# Estimates from a network trained on simulations for materials that may not exist (not first-principles results)

* KAgO (I4/mmm): ML-r2SCAN (remark: without LO-TO splitting) highest phonon wavenumber at q = 0 (without LO–TO splitting) 511 cm⁻¹
* BiMoSe4F (C2/m): ML-r2SCAN (remark: without LO-TO splitting) highest phonon wavenumber at q = 0 (without LO–TO splitting) 425 cm⁻¹
* Al5 N9 Sc4 (Fdd2, orthorhombic): ML-r²SCANh (remark: without LO-TO splitting) highest phonon wavenumber at q = 0 (without LO–TO splitting) 842 cm⁻¹
* S2 Tl1 Y1 (P63/mmc, hexagonal): ML-r2SCAN (remark: without LO-TO splitting) highest phonon wavenumber at q = 0 (without LO–TO splitting) 297 cm⁻¹
* Dy3MnGaSe7 (P63): ML-r2SCAN (remark: without LO-TO splitting) highest phonon wavenumber at q = 0 (without LO–TO splitting) 273 cm⁻¹
* Cd3 Se4 Te1 Zn2 (C2, monoclinic): ML-r2SCAN (remark: without LO-TO splitting) highest phonon wavenumber at q = 0 (without LO–TO splitting) 212 cm⁻¹
* SrAg2InF8 (P-1): ML-r2SCAN (remark: without LO-TO splitting) highest phonon wavenumber at q = 0 (without LO–TO splitting) 458 cm⁻¹
* cadmium(II) fluoride (CdF2) (R-3m, rhombohedral): ML-r²SCAN+U+rVV10 (remark: without LO-TO splitting) highest phonon wavenumber at q = 0 (without LO–TO splitting) 389 cm⁻¹
* Bi4 Se3 (R-3m, rhombohedral): ML-r²SCAN+rVV10 (remark: without LO-TO splitting) highest phonon wavenumber at q = 0 (without LO–TO splitting) 166 cm⁻¹
* Ba1 Ge1 S2 (P21/c, monoclinic): ML-r²SCAN+rVV10 (remark: without LO-TO splitting) highest phonon wavenumber at q = 0 (without LO–TO splitting) 357 cm⁻¹
* Hf2 O3 Se3 (Pm, monoclinic): ML-r²SCAN+rVV10 (remark: without LO-TO splitting) highest phonon wavenumber at q = 0 (without LO–TO splitting) 709 cm⁻¹
* BaNiPt2 (Amm2): ML-r2SCAN (remark: without LO-TO splitting) highest phonon wavenumber at q = 0 (without LO–TO splitting) 231 cm⁻¹
* O6 Re1 U1 (R32, rhombohedral): ML-r2SCAN (remark: without LO-TO splitting) highest phonon wavenumber at q = 0 (without LO–TO splitting) 953 cm⁻¹
* Ce1 O16 Th7 (C2/m, monoclinic): ML-r2SCAN (remark: without LO-TO splitting) highest phonon wavenumber at q = 0 (without LO–TO splitting) 586 cm⁻¹
* In8As2Pt9Rh6Se36 (P2): ML-r²SCAN+rVV10 (remark: without LO-TO splitting) highest phonon wavenumber at q = 0 (without LO–TO splitting) 266 cm⁻¹
* Mg2 O6 Pa1 Sc1 (R3, rhombohedral): ML-r2SCAN (remark: without LO-TO splitting) highest phonon wavenumber at q = 0 (without LO–TO splitting) 698 cm⁻¹
* Nb2 Ni3 O32 Se12 (P-1, triclinic): ML-r²SCAN+U (remark: without LO-TO splitting) highest phonon wavenumber at q = 0 (without LO–TO splitting) 945 cm⁻¹
* ZnTeO4 (P2/c): ML-HSEsol (remark: without LO-TO splitting) highest phonon wavenumber at q = 0 (without LO–TO splitting) 808 cm⁻¹
* Cu2 S3 Ti1 (C2/m, monoclinic): ML-r2SCAN (remark: without LO-TO splitting) highest phonon wavenumber at q = 0 (without LO–TO splitting) 396 cm⁻¹
* Ba1 O7 Sr1 Ta2 (Immm, orthorhombic): ML-r2SCAN (remark: without LO-TO splitting) highest phonon wavenumber at q = 0 (without LO–TO splitting) 870 cm⁻¹
* Fe1 O8 Te1 Ti2 (C2/m, monoclinic): ML-r²SCAN+U (remark: without LO-TO splitting) highest phonon wavenumber at q = 0 (without LO–TO splitting) 792 cm⁻¹
* Cr1 O6 Sr1 Te1 (C2, monoclinic): ML-r2SCAN (remark: without LO-TO splitting) highest phonon wavenumber at q = 0 (without LO–TO splitting) 721 cm⁻¹
* As1 Sb1 Se6 (P42/m, tetragonal): ML-r2SCAN (remark: without LO-TO splitting) highest phonon wavenumber at q = 0 (without LO–TO splitting) 268 cm⁻¹
* TeSF (P-1): ML-r²SCAN+rVV10 (remark: without LO-TO splitting) highest phonon wavenumber at q = 0 (without LO–TO splitting) 439 cm⁻¹